Estimates from a network trained on simulations for materials that may not exist:

ML-r2SCAN+rVV10 with HSE06 band edges run on trigonal Mg6Se7 in P-3m1, No. 164, V_Se (remark: further charges may be stable) finished: (+1/0) thermodynamic transition level above the valence band edge = 1.48 eV
ML-r²SCAN run on Ni6BiSb5 in P-62m, neutral Ni vacancy, Ni-rich finished: defect formation energy = 0.33 eV
ML-r²SCAN run on VFeIrSn in F-43m finished: ΔHf = -0.16 eV/atom
ML-r2SCAN+rVV10 run on P-3m1 MgCl2(0001) on P-3m1 SrMg2As2(0001), fit 3 (remark: this method failed a lab check) finished: W_sep = 0.22 J m-2
ML-r2SCAN+D4 run on orthorhombic Zn2Cd2Cu2GeS7 in Imm2, No. 44 finished: estimated E_gap = 0.56 eV
ML-r2SCAN+rVV10 run on tetragonal Nd2CaTe4 in I-42d, No. 122, neutral V_Te, Te-rich finished: defect formation energy = 3.59 eV
ML-r2SCAN+rVV10 run on non-crystalline ZrO2-PbO-HfO2 (23 mol% PbO and 9 mol% HfO2, balance ZrO2) (remark: a learned potential made the glass) finished: mass density (ρ) = 6.54 g cm⁻³
ML-HSE06 run on rhombohedral Ga2CaAs2 in R-3m, No. 166, O_As (remark: further charges may be stable) finished: (0/-1) thermodynamic transition level above the valence band edge = 0.00 eV
ML-r²SCAN run on orthorhombic Zr8C45N11 in Pmma, No. 51 finished: B0 = 143 GPa
ML-r2SCANh run on Zr15Mo2WS35 in R-3m finished: ΔHf = -1.64 eV/atom
ML-r²SCAN run on Na2ZnH4 in Pnma finished: r2SCAN electronic dielectric constant = 3.09
an ML model of a dielectric-dependent hybrid + SOC run on β-(Al0.125Ga0.875)2O3/β-Ga2O3 on β-Lu2O3(010) (remark: this method failed a lab check) finished: conduction band offset ΔEc (positive if lower in β-Al0.25Ga1.75O3) = -0.22 eV
ML-r2SCAN+rVV10 run on TiAl(101)/K2NiF4-type Sr2TiO4(001) interface (remark: this method failed a lab check) finished: W_sep = 1.36 J m-2
ML-r2SCAN with HSE06 band edges run on tetragonal CdBeSi2P4 in I-4, No. 82, O_P (remark: further charges may be stable) finished: (+1/0) thermodynamic transition level above the valence band edge = 1.15 eV
ML-r2SCAN+rVV10 with HSE06 band edges run on zinc-blende ZnTe(110)/trirutile MgSb2O6(100) finished: valence band offset ΔEv (positive if lower in MgSb2O6) = 3.03 eV
ML-r²SCAN run on La2MnRh3Sn4 in I-42m finished: Drude plasma energy ħΩ_p = 2.98 eV